Surrogate-model predictions

crystal, theory, remark, work of separation W_sep [J/m2]
film of I4/mcm Zr₂Si(001) on P6₃/mmc LiO(101̄2), estimated r2SCAN+rVV10, this method failed a lab check: work of separation, 8.3
Pnnm Ti2Se(010) on P-3m1 PdTe2(0001), estimated r2SCAN+rVV10, -, 2.2
film of P6₃/mmc TaS₂(0001) on Fd3̄m Ge(100), estimated r2SCAN+rVV10, this method failed a lab check: work of separation, 1.1
Pd(001) on a TiAl-ended Ti₃AlN(001) substrate, estimated r2SCAN+rVV10, "this method has passed no lab check, and failed one on pairs that react", 4.6
Mg(0001) on a rutile-structured GeO₂(100) substrate, estimated r2SCAN+rVV10, this method failed a lab check: a work of adhesion's change between two substrates, 2.1
film of Cmcm Pd₃S(111) on Fm3̄m NaI(100), estimated r2SCAN+rVV10, this method failed a lab check: work of separation, 0.8
Cmce CoGe2(111) on F-43m ZrCoBi(110), estimated r2SCAN+rVV10, this method failed a lab check: work of separation, 2.1
Fm-3m NbC(100) on Cmcm SrSn(001), estimated r2SCAN+rVV10, -, 1